Estimated by a model fitted to DFT

Ru2Si (010) [Pnma] grown on Hf (10-10) [P63/mmc] was studied in ML-estimated r2SCAN+rVV10, where its work of separation equals 4.6 J/m².

a Na (110) coating on VSi2 (11−21) was studied in ML-estimated r2SCAN+rVV10 (remark: this method has passed no lab check, and failed one on pairs that react), where its work of separation equals 1.07 J/m².

YPd3 (100) [Pm-3m] grown on ScN (100) [Fm-3m] was studied in ML-estimated r2SCAN+rVV10 (remark: this method failed a lab check: work of separation), where its work of separation equals 1.96 J/m².

Within ML-estimated r2SCAN+rVV10, P6/mmm NbAu2(10-10) on Pm-3m ScPd3(100) is found to have a work of separation of 4.62 J/m².

Within ML-estimated r2SCAN+rVV10, Ni3Si (100) [Pm-3m] grown on FeNi3 (100) [Pm-3m] is found to have a work of separation of 6.02 J/m².

ThNi2 (0001) [P6/mmm] grown on La (0001) [P63/mmc] was studied in ML-estimated r2SCAN+rVV10, where its work of separation equals 3.35 J/m².

Mo2B (211) [I4/mcm] grown on TaB2 (0001) [P6/mmm] was studied in ML-estimated r2SCAN+rVV10, where its work of separation equals 5.69 J/m².

Sc2C (10-10) [P-3m1] grown on CaCl2 (100) [Pnnm] was studied in ML-estimated r2SCAN+rVV10 (remark: this method failed a lab check: work of separation), where its work of separation equals 0.65 J/m².

Within ML-estimated r2SCAN+rVV10, Ti2Se (010) [Pnnm] grown on W (111) [Im-3m] is found to have a work of separation of 3.99 J/m².

a Cd (0001) coating on PdSi (111) was studied in ML-estimated r2SCAN+rVV10 (remark: this method has passed no lab check, and failed one on pairs that react), where its work of separation equals 1.64 J/m².

Within ML-estimated r2SCAN+rVV10, Nb4AlC3 (0001) [P63/mmc] grown on YCo5 (11-21) [P6/mmm] is found to have a work of separation of 4.28 J/m².

Within ML-estimated r2SCAN+rVV10, MgAl2Se4 (0001) [R-3m] grown on SrGd2O4 (100) [Pnma] is found to have a work of separation of 0.27 J/m².

Within ML-estimated r2SCAN+rVV10, Bi2S3 (100) [Pnma] grown on YPtSb (110) [F-43m] is found to have a work of separation of 0.98 J/m².

ZrTe2 (0001) [P-3m1] grown on AuZn (111) [Pm-3m] was studied in ML-estimated r2SCAN+rVV10, where its work of separation equals 0.77 J/m².

Within ML-estimated r2SCAN+rVV10, Pt3Si (11-1) [C2/m] grown on Ni2Si (001) [Pnma] is found to have a work of separation of 3.73 J/m².

Within ML-estimated r2SCAN+rVV10, LaRu2 (110) [Fd-3m] grown on Sr2GeSe4 (100) [Ama2] (remark: this method failed a lab check: work of separation) is found to have a work of separation of 1.79 J/m².

Pnma NiSi(011) on Pm-3m MgAu(100) was studied in ML-estimated r2SCAN+rVV10, where its work of separation equals 2.55 J/m².

Within ML-estimated r2SCAN+rVV10, Cu3Sn (100) [Pmmn] grown on MgAg (111) [Pm-3m] is found to have a work of separation of 1.84 J/m².

Pm-3m TiRu(100) on Pnma Ca2Sn(100) was studied in ML-estimated r2SCAN+rVV10 (remark: this method failed a lab check: work of separation), where its work of separation equals 2.35 J/m².

Within ML-estimated r2SCAN+rVV10, ScAl3 (110) [Pm-3m] grown on Sb2Se3 (101) [Pnma] (remark: this method failed a lab check: work of separation) is found to have a work of separation of 1.67 J/m².

Within ML-estimated r2SCAN+rVV10, TmOI (001) [P4/nmm] grown on Bi2Ti4O11 (100) [C2/c] is found to have a work of separation of 0.1 J/m².

Ru (10-11) [P63/mmc] grown on SnSe (100) [Pnma] was studied in ML-estimated r2SCAN+rVV10 (remark: this method failed a lab check: work of separation), where its work of separation equals 1.97 J/m².

ErMg (100) [Pm-3m] grown on Mo2B (001) [I4/mcm] was studied in ML-estimated r2SCAN+rVV10, where its work of separation equals 3.88 J/m².

Within ML-estimated r2SCAN+rVV10, Ge (100) [Fd-3m] grown on AgCuS (010) [Cmcm] is found to have a work of separation of 1.52 J/m².